Surrogate-model predictions

diamond-cubic Ge, Cr atom at an interstitial site next to interstitial O by ML-HSE06 -> energy gain upon Cr_i(+2) + O_i(0) → Cr_i–O_i(+2) 0.59 eV
rhombohedral LaAlO3, Ca_La-Si_La pair by ML-predicted HSE06 (remark: shallow levels aren't counted) -> transition level above valence band (+2/+1) 0.24 eV
ZB InP, Ta_In substitutional defect and the O-on-P substitution side by side by ML-predicted HSE06 (remark: shallow levels aren't counted) -> transition level above valence band (+2/+1) 0.48 eV
C-type Y2O3, extra Na atom between lattice sites and a single In atom replacing Y on neighbouring sites by surrogate HSE06 (remark: shallow levels aren't counted) -> thermodynamic +1/-1 level above the valence band 4.89 eV
CuAu-I ordered InGaAs2, Ag_Ga-Y_Ga pair, an ordered alloy by ML-estimated HSE06 -> binding energy (positive if they attract) (Ag_Ga(-2) + Y_Ga(0) → Ag_Ga–Y_Ga(-2)) -0.05 eV
α-quartz SiO2, Ca_Si substitution beside Al substituting for Si by ML-predicted HSE06 (remark: shallow levels aren't counted) -> 0/-1 charge-state transition energy above the VBM 2.26 eV
tetragonal SrTiO3, iron in place of one titanium atom next to a Mg_Ti substitution by surrogate HSE06 -> energy lowering upon pairing, Fe_Ti(-1) + Mg_Ti(-2) → Fe_Ti–Mg_Ti(-3) -0.18 eV
HfSiO4 (I41/amd), Cu migration by the interstitial mechanism, zircon-type, charge 0 by ML-HSE06 -> migration barrier 0.17 eV
Si-I, defect pair of a vanadium interstitial defect and a nickel interstitial defect by estimated HSE -> binding energy for Ni$_{i}^{0}$ + vanadium$_{i}^{+1}$ ⇌ (Ni$_{i}$-vanadium$_{i}$)$^{+1}$ (> 0 is attractive) 0.33 eV
C (Fd-3m), F occupying one C site and a vacancy on the C sublattice on neighbouring sites by estimated HSE06 (remark: shallow levels aren't counted) -> thermodynamic charge transition level (+2/+1) from the valence band 0.75 eV
monoclinic HfO2, Ca_Hf-N_i pair by ML-estimated HSE06 (remark: shallow levels aren't counted) -> +1/0 level, VBM-referenced 1.61 eV
wurtzite AlN (P63mc), single Be atom replacing Al directly beside the As-on-N substitution by ML-HSE06 -> E_B (neutral) 1.89 eV
zinc-blende ZnS, complex of an As atom occupying a Zn site and a Zn vacancy by surrogate HSE06 -> association energy for As_Zn(0) + v_Zn(-2) → As_Zn–v_Zn(-2) 0.27 eV
SiC, S_C-V_C pair in the +2 charge state, 4H by ML-estimated r2SCAN -> diffusion barrier 4.78 eV
wurtzite GaN, single N interstitial with substitutional Be on the Ga site as its nearest neighbour by ML-predicted HSE06 -> binding energy (positive if they attract) (between neutral defects) 3.18 eV
anatase TiO2, +2 state of mobile interstitial Zr by surrogate r2SCAN -> diffusion barrier 1.43 eV
2H-WSe2 (P63/mmc), Mg_W-Nb_W pair by ML-estimated HSE06 -> stabilization energy of the pair in Mg_W(-1) + Nb_W(-1) → Mg_W–Nb_W(-2) -0.28 eV
α-Al2O3 (R-3c), 1NN complex of one Ga atom in place of a host O atom with a single Cl atom replacing O by ML-estimated HSE06 (remark: shallow levels aren't counted) -> ε(+2/+1) referenced to the valence band edge 3.23 eV
zinc-blende GaSb, Ga-site Hf with an adjacent Ga vacancy, q = +1 by ML-predicted r2SCAN -> migration energy 1.89 eV
monoclinic ZrO2, W in place of one Zr atom next to a Cu interstitial by estimated HSE06 -> energy lowering upon pairing, W_Zr(0) + Cu_i(-1) → W_Zr–Cu_i(-1) 0.62 eV
zinc-blende AlAs, Se at a site normally held by As immediately neighbouring S at a site normally held by As by ML-predicted HSE06 -> energy released by the reaction S_As(+1) + Se_As(+1) → S_As–Se_As(+2) -0.31 eV
MgO (Fm-3m), B_Mg-C_Mg pair by ML-estimated HSE06 -> reaction energy gain for B_Mg(-1) + C_Mg(-2) → B_Mg–C_Mg(-3) 4.15 eV
bixbyite Sc2O3, B interstitial in charge state +1 by ML-estimated r2SCAN -> migration barrier 1.63 eV
wurtzite ZnO, Fe_i defect directly beside the Zn vacancy by ML-predicted HSE06 -> complex binding energy with E_F at mid-gap 4.23 eV
HfZrO4 (Pc), As on Hf's site next to interstitial Fe, an ordered alloy by estimated HSE06 -> charge-conserving binding energy for As_Hf(-1) + Fe_i(+1) → As_Hf–Fe_i(0) 0.98 eV
β-Ga2O3, C on O's site next to Mo on Ga's site by surrogate HSE06 -> binding energy (positive if they attract) (C_O(+4) + Mo_Ga(+1) → C_O–Mo_Ga(+5)) -1.45 eV
h-BN (P63/mmc), extra Fe atom between lattice sites paired with Ti at a site normally held by B at nearest-neighbour distance by ML-estimated HSE06 -> pair binding energy at total charge 0 1.48 eV
rutile SnO2, Pd atom at an interstitial site carrying total charge +4 by estimated r2SCAN -> migration barrier 1.38 eV
β-Si3N4 (P63/m), complex of P substituting for Si and a Zr_Si substitution by ML-HSE06 (remark: shallow levels aren't counted) -> ε(-2/-3) − E_V 5 eV
2H-MoS2 (P63/mmc), substitutional Ga on the S sublattice beside a F_S substitution by ML-estimated HSE06 -> energy gain upon F_S(+1) + Ga_S(0) → F_S–Ga_S(+1) 0.42 eV
cubic GaAs, Zn_Ga-Be_i complex by ML-HSE06 -> binding energy evaluated at the conduction band's bottom 0.32 eV
zinc-blende BAs, As atom occupying a B site next to a La atom occupying a B site by ML-predicted HSE06 (remark: shallow levels aren't counted) -> CBM-referenced depth of ε(+2/+1) 0.96 eV